Output of a DFT surrogate for known or invented materials:

With ML-r²SCAN, we obtain for MoAl on an amorphous silica substrate (remark: a learned potential made the glass; this method failed a lab check) a gate electrode EWF of 4.01 eV. With ML-r²SCAN, we obtain for crystalline Ru<sub>3</sub>TaN<sub>4</sub> on an amorphous alumina substrate (remark: a learned potential made the glass; this method failed a lab check) a gate electrode EWF of 4.25 eV. Calculations on crystalline TaWC<sub>2</sub> on an amorphous zirconia substrate, interfacial oxygen 7 nm⁻² with ML-r²SCAN (remark: a learned potential made the glass; this method failed a lab check) yield a gate electrode EWF of 4.15 eV. Calculations on crystalline NbAlC<sub>2</sub> on an amorphous hafnium silicate substrate with ML-r²SCAN (remark: a learned potential made the glass; this method failed a lab check) yield a gate electrode EWF of 3.91 eV. Calculations on antimony on an amorphous alumina substrate, interfacial oxygen 7 nm⁻² with ML-r²SCAN (remark: a learned potential made the glass; this method failed a lab check) yield a gate electrode EWF of 5.20 eV. Calculations on gallium bismuthide on an amorphous alumina substrate with ML-r²SCAN (remark: a learned potential made the glass; this method failed a lab check) yield a gate electrode EWF of 4.17 eV. With ML-r²SCAN, we obtain for Mn3Ti on amorphous Al2O3 (remark: a learned potential made the glass; this method failed a lab check) a gate electrode EWF of 3.89 eV. With ML-r²SCAN, we obtain for cadmium on an amorphous alumina substrate, interfacial oxygen 7 nm⁻² (remark: a learned potential made the glass; this method failed a lab check) a gate electrode EWF of 5.14 eV. With ML-r²SCAN, we obtain for crystalline W<sub>3</sub>MoN<sub>4</sub> on an amorphous alumina substrate, interfacial oxygen 2 nm⁻² (remark: a learned potential made the glass; this method failed a lab check) a gate electrode EWF of 4.91 eV. With ML-r²SCAN, we obtain for largely disordered Co<sub>3</sub>W on an amorphous zirconia substrate (remark: a learned potential made the glass; this method failed a lab check) a gate electrode EWF of 4.20 eV. Calculations on Ag3Hf on amorphous HfSiO4 with ML-r²SCAN (remark: a learned potential made the glass; this method failed a lab check) yield a gate electrode EWF of 4.03 eV. Calculations on CdFe on an amorphous zirconia substrate with ML-r²SCAN (remark: a learned potential made the glass; this method failed a lab check) yield a gate electrode EWF of 3.87 eV. With ML-r²SCAN, we obtain for largely disordered Au<sub>3</sub>Cr on an amorphous alumina substrate (remark: a learned potential made the glass; this method failed a lab check) a gate electrode EWF of 4.75 eV. With ML-r²SCAN, we obtain for crystalline Hf<sub>3</sub>WC<sub>4</sub> on an amorphous zirconia substrate, interfacial oxygen 2 nm⁻² (remark: a learned potential made the glass; this method failed a lab check) a gate electrode EWF of 4.46 eV. Calculations on Ta<sub>3</sub>Ca on an amorphous zirconia substrate with ML-r²SCAN (remark: a learned potential made the glass; this method failed a lab check) yield a gate electrode EWF of 3.55 eV. With ML-r²SCAN, we obtain for Ti<sub>3</sub>Ru on an amorphous silica substrate (remark: a learned potential made the glass; this method failed a lab check) a gate electrode EWF of 3.75 eV.